Surrogate-model predictions

ML-predicted HSE06 predicts that the Mo-on-Hf substitution next to the Cu_i defect in monoclinic HfO2 (remark: shallow levels aren't counted) has a transition level below conduction band (0/-2) of 0.72 eV.
estimated HSE06 predicts that the Bi_C-O_C complex in 4H-SiC (remark: shallow levels aren't counted) has a 0/-1 level, VBM-referenced of 2.69 eV.